Estimated by a model fitted to DFT

estimated HSE06 gives P on Ga's site next to interstitial C in wurtzite GaN a binding energy of the complex formed via P_Ga(+2) + C_i(+2) → P_Ga–C_i(+4) of -1.65 eV.
ML-predicted HSE06 gives an extra, interstitial C atom next to interstitial H in zinc-blende CdTe in F-43m (remark: shallow levels aren't counted) a +1/0 level, VBM-referenced of 1.48 eV.
ML-estimated HSE06 predicts that the F_O-In_Si pair in hafnon, HfSiO4 has an association energy for F_O(+1) + In_Si(0) → F_O–In_Si(+1) of 0.84 eV.
estimated r2SCAN gives interstitial Fe diffusion in YOF in R-3m (rhombohedral, charge +3) a migration barrier of 2.35 eV.
ML-predicted HSE06 gives the Sb_Si-Na_i complex in silicon (remark: shallow levels aren't counted) a ε(+2/0) above the valence band maximum of 0.98 eV.
estimated HSE06 gives the Sr_Si-Be_i pair in beta-Si3N4 (remark: shallow levels aren't counted) a transition level for +2/+1 relative to the VBM of 0.25 eV.
estimated r2SCAN predicts that diffusing Fe interstitials, q = 0 in polar orthorhombic HfO2 has a migration energy of 1.57 eV.
estimated HSE06 gives the Sr_Si-H_i complex in α-quartz SiO2 a binding energy (positive if they attract) (Sr_Si(0) + H_i(+1) → Sr_Si–H_i(+1)) of 2.14 eV.
ML-estimated HSE06 predicts that a complex of Si at a site normally held by Sc and Zn at a site normally held by Sc at nearest-neighbour separation in bixbyite Sc2O3 has a binding energy at E_F = the conduction band's bottom of 0.13 eV.
ML-predicted HSE06 predicts that In-site As with an adjacent In vacancy in the -1 charge state in In2O3 in Ia-3 (bixbyite) has a kinetic barrier to long-range diffusion of 2.64 eV.
estimated HSE06 predicts that the nearest-neighbour configuration of the W_Ga substitutional defect and Hf on the Ga sublattice in β-Ga2O3 has an association energy for Hf_Ga(+1) + W_Ga(+2) → Hf_Ga–W_Ga(+3) of -0.67 eV.
ML-HSE06 predicts that Cl on As's site next to Mg on B's site in zinc-blende BAs has a fixed-charge binding energy for Cl_As(+2) + Mg_B(-1) → Cl_As–Mg_B(+1) of 2.01 eV.